A fitted model's guesses

CuHfGaSe3 [I-42d], (110) surface by ML-DFT-r2SCAN → E_vac − E_VBM 5.2 eV
aluminum titanium niobium oxide AlTiNbO6 [No. 102], F_{O} center, in the growth regime where the defect forms most readily by ML-r²SCAN with HSE06 band edges (remark: further charges may be stable) → defect formation energy with EF halfway between the VBM and CBM -1.0 eV
junction between InGaAs (In fraction 0.375) and InAlP (In fraction 0.1875), (001) orientation, at the in-plane lattice constant of InAs0.875P0.125 by ML-HSE06 + SOC (remark: this method failed a lab check) → valence band discontinuity ΔEv (positive if higher in In0.375Ga0.625As) 0.5 eV
lanthanum thorium sulfide La2ThS5 [No. 62] by ML-DFT-r2SCAN → ΔHf -2.5 eV atom⁻¹